Neural-network predictions for real and hypothetical materials (not calculations).

When Fe2SBr2 (space group P21/m) is calculated with ML-r2SCAN+rVV10 shifted to the HSE06 gap, the direct contribution to the absorption coefficient at 589 nm is 0 per μm. We ran ML-r2SCAN shifted to the HSE06 gap on AmPtSr<sub>2</sub>O<sub>6</sub> (space group P2<sub>1</sub>/c, monoclinic) and found that its direct contribution to the absorption coefficient at 589 nm is 13 per μm. We ran ML-r2SCAN shifted to the HSE06 gap on Na2Pb(OH)6 (space group R-3) and found that its direct contribution to the absorption coefficient at 589 nm is 0 per μm. We ran ML-r2SCAN shifted to the HSE06 gap on Ca2ZrSnO6 (space group R3) and found that its direct contribution to the absorption coefficient at 589 nm is 0 per μm. When C<sub>16</sub>H<sub>13</sub>BrN<sub>2</sub>O<sub>4</sub>S (space group P-1, triclinic) is calculated with ML-r2SCAN+rVV10 shifted to the HSE06 gap, the direct contribution to the absorption coefficient at 589 nm is 0 per μm. We ran ML-r2SCAN+rVV10 shifted to the HSE06 gap on AgLuBeTe<sub>3</sub> (space group P2<sub>1</sub>/m, monoclinic) and found that its direct contribution to the absorption coefficient at 589 nm is 2 per μm. We ran ML-r2SCAN shifted to the HSE06 gap on W<sub>7</sub>MoPu<sub>8</sub>O<sub>32</sub> (space group Cc, monoclinic) and found that its direct contribution to the absorption coefficient at 589 nm is 15 per μm. When C<sub>14</sub>H<sub>14</sub>ITb<sub>3</sub>As<sub>3</sub>S (space group P-1, triclinic) is calculated with ML-r2SCAN+rVV10 shifted to the HSE06 gap, the direct contribution to the absorption coefficient at 589 nm is 0 per μm. When NiSn2(LaO3)2 (space group C2/m) is calculated with ML-r2SCAN+U+rVV10 shifted to the HSE06 gap, the direct contribution to the absorption coefficient at 589 nm is 1 per μm. When C10H11BrO4Se (space group P21) is calculated with ML-r2SCAN+rVV10 shifted to the HSE06 gap, the direct contribution to the absorption coefficient at 589 nm is 0 per μm. We ran ML-r2SCAN shifted to the HSE06 gap on CaScIO6 (space group P-31c, No. 163) and found that its direct contribution to the absorption coefficient at 589 nm is 0 per μm. When K<sub>3</sub>AmP<sub>2</sub>O<sub>8</sub> (space group Pbca, orthorhombic) is calculated with ML-r2SCAN shifted to the HSE06 gap, the direct contribution to the absorption coefficient at 589 nm is 0 per μm.